Machine-learning estimates, not calculations

According to estimated r2SCAN, Ni-site La with an adjacent Ni vacancy in fcc Ni has a hopping barrier for long-range diffusion of 1.64 eV.
According to ML-HSE06, a complex of yttrium in place of one indium atom and a Be_i interstitial in bixbyite In2O3 has a binding energy (positive if they attract) (between neutral defects) of 0.12 eV.
At the ML-r2SCAN level, Be interstitial in charge state +2 in ZnSe [F-43m] (zinc-blende) shows a hopping barrier for long-range diffusion of 0.69 eV.
According to ML-estimated HSE06, the As_O-Li_i pair in anatase TiO2 (remark: shallow levels aren't counted) has a ε(+6/+4) referenced to the valence band edge of 2.27 eV.
At the ML-HSE06 level, a single Si vacancy in the first coordination shell of Mg occupying one Hf site in zircon-type HfSiO4 (remark: shallow levels aren't counted) shows a -3/-6 level, VBM-referenced of 3.67 eV.
According to ML-predicted HSE06, the first-neighbour pair formed by the Si_Hf substitutional defect and Li occupying one Hf site in monoclinic HfO2 [P21/c] (remark: shallow levels aren't counted) has a -1/-3 level below the conduction band minimum of 3.82 eV.
At the ML-estimated HSE06 level, a complex of gallium in place of one zirconium atom and tungsten on the zirconium site in monoclinic ZrO2 shows a fixed-charge binding energy for Ga_Zr(0) + W_Zr(+2) → Ga_Zr–W_Zr(+2) of 0.37 eV.
At the surrogate HSE06 level, substitutional K on the Y site as a nearest neighbour of the Sc-on-Y substitution in cubic Y2O3 shows a stabilization energy of the pair in K_Y(0) + Sc_Y(0) → K_Y–Sc_Y(0) of 0.61 eV.
According to ML-predicted HSE06, Al substituting for Zn immediately neighbouring Al at a site normally held by Zn in zinc-blende ZnTe has a E_B (neutral) of -0.25 eV.
According to estimated HSE06, a complex of an extra, interstitial N atom and interstitial O in wurtzite BeO [P63mc] has a binding energy of the complex formed via N_i(-3) + O_i(-2) → N_i–O_i(-5) of -0.81 eV.
At the ML-estimated HSE06 level, Ge on Zr's site next to S on O's site in zircon, ZrSiO4 (remark: shallow levels aren't counted) shows a +2/0 charge-state transition energy above the VBM of 1.69 eV.
At the surrogate HSE06 level, a vacancy on the O sublattice next to W at a site normally held by Hf in HfZrO4 [Pc] (an ordered alloy) (remark: shallow levels aren't counted) shows a transition level above valence band (-2/-4) of 5 eV.
According to ML-HSE06, an extra, interstitial cobalt atom beside a vacancy on the oxygen site in InGaZnO4 [P2/m] (an ordered alloy) has a binding energy (attraction positive) for v_O(0) + Co_i(+1) → v_O–Co_i(+1) of 0.54 eV.
According to ML-predicted HSE06, the La_Ga-Zn_Ga complex in wurtzite GaN [P63mc] has a binding energy, neutral complex from neutral partners of 0.56 eV.
At the ML-estimated HSE06 level, a complex of B replacing a Mg atom and a Sr_Mg substitution in periclase (MgO) shows a binding energy (attraction positive) for B_Mg(+1) + Sr_Mg(+1) → B_Mg–Sr_Mg(+2) of 0.69 eV.
At the surrogate HSE06 level, Sb migration by the interstitial mechanism in Cu2O [Pn-3m] (cuprite, charge +5) shows a migration energy of 1.37 eV.